Surrogate-model predictions

We ran surrogate HSE06 on the As-on-Ge substitution and Zn occupying one Ge site on neighbouring sites in tetragonal GeO2 and found that its fixed-charge binding energy for As_Ge(+1) + Zn_Ge(0) → As_Ge–Zn_Ge(+1) is 0.36 eV. We ran surrogate HSE06 on the Zn_Si-Cu_i pair in α-quartz SiO2 (remark: shallow levels aren't counted) and found that its energy of the -1/-3 transition above the valence band top is 7.46 eV. When the +1 state of mobile interstitial Ni in polar orthorhombic HfO2 is calculated with estimated r2SCAN, the long-range migration barrier is 1.68 eV. We ran surrogate HSE06 on a C_O substitution paired with a hydrogen atom at an interstitial site in cubic Y2O3 and found that its complex binding energy, C_O(+4) + H_i(+1) → C_O–H_i(+5) is 0.58 eV. When substitutional C on the O site and a single N atom replacing O on neighbouring sites in β-Ga2O3 is calculated with surrogate HSE06, the pair binding energy (C_O(0) + N_O(-1) → C_O–N_O(-1)) is 1.13 eV. We ran surrogate HSE06 on the 1NN complex of the Cu_i defect with S at a site normally held by C in 4H-SiC and found that its binding energy (attraction positive) for S_C(+1) + Cu_i(0) → S_C–Cu_i(+1) is 1.46 eV. We ran ML-HSE06 on the Nb_In substitutional defect next to Fe at a site normally held by In in zinc-blende InP and found that its binding energy with pair and constituents neutral is 0.72 eV. We ran ML-estimated HSE06 on a complex of substitutional Ga on the C site and a single Si atom replacing C at nearest-neighbour separation in diamond (remark: shallow levels aren't counted) and found that its transition level below conduction band (+1/0) is 3.06 eV.